At the ML-HSE06 + spin-orbit coupling level, the interface of AlP0.0625As0.9375 with indium phosphide, (001) orientation, at the in-plane lattice constant of In0.125Ga0.875P (remark: this method failed a lab check) shows a valence band discontinuity ΔEv (positive if higher in AlAs0.9375P0.0625) of -0.27 eV.
According to ML-HSE, SmNaS2 (space group R-3m) has an electronic part of the relative permittivity (εel) of 4.77.
According to ML-r²SCAN+rVV10, ZnSe2Fe3N6 (space group R3m) has a formation energy per atom of 0.07 eV atom⁻¹.
At the ML-r²SCAN+rVV10 with HSE06 band edges level, indium phosphide (100) with an AlWO4(20-1) overlayer, fit 2 shows a valence band discontinuity ΔEv (positive if higher in AlWO4) of -1.37 eV.
At the ML-r²SCAN+rVV10 with HSE06 band edges level, copper indium diselenide (110) with a lithium chloride (100) overlayer shows a valence band discontinuity ΔEv (positive if higher in LiCl) of -3.03 eV.
At the ML-r²SCAN+rVV10 with HSE06 band edges level, Im-3m W(110) on P-3m1 CaMg2N2(10-11), fit 3 (remark: this method failed a lab check) shows an electron barrier height of 1.86 eV.
According to ML-r²SCAN+rVV10, a (10-13) slab of Sc2LiKS4 (space group P-3m1) has a γ_surf of 0.68 J/m^2.
According to ML-r²SCAN with hybrid band edges, a gallium nitride channel with a BN0.6O0.6 dielectric (remark: a learned potential made the glass; this method failed a lab check) has an electron barrier height of 3.87 eV.
According to an ML model of the study of a defect (r²SCAN, against HSE06's band edges), an interstitial Na atom (Na_i) in low-pressure Mg3BN3 (remark: further charges may be stable) has a ΔHf of the defect at EF = E_VBM + Eg/2 in its most favorable growth limit of 0.46 eV.
According to ML-HSE, Si on Ga's site in Ga2Se2S (space group R3m) (remark: further charges may be stable) has a (+/0) charge transition level above the VBM of 1.89 eV.
According to ML-r²SCAN+rVV10 with HSE06 band edges, monolayer ZrSe3 on Al(111) (remark: this method failed a lab check) has an electron barrier height of 0.32 eV.
At the ML-r²SCAN level, the hafnium oxide–Pt3Ru interface, with 7 O/nm² at the interface (remark: a learned potential made the glass) shows an unrelaxed work of separation of 2.10 J/m^2.
At the ML-r²SCAN level, the zirconia–crystalline W3ZrC4 interface, with 7 O/nm² at the interface (remark: a learned potential made the glass; this method failed a lab check) shows an effective work function of 4.02 eV.
At the ML-r²SCAN level, HoHSe (space group P1) shows an optical dielectric constant calculated with r2SCAN of 7.83.
At the ML-r²SCAN+rVV10 level, BeB2C8N8 (space group P-3m1) shows a mh* of 6.8 m0.
At the ML-r²SCAN level, AlZr2Hf2Se8 (space group P4/nmm) shows a G-modulus of 29.9 GPa.